I-42m Cu2CdGeTe4(001) on P-31m SrSb2O6(11-20) by ML-r2SCAN+rVV10 with HSE06 band edges -> E_v(film) - E_v(substrate) 3.69 eV
In0.3125Al0.4375Ga0.25N–InxAl1−xN (x = 0.125) heterointerface, coherently strained to (0001)-oriented Al0.25Ga0.75N by ML-HSE06 + spin-orbit coupling (remark: this method failed a lab check) -> E_c(second layer) - E_c(first layer) 1.08 eV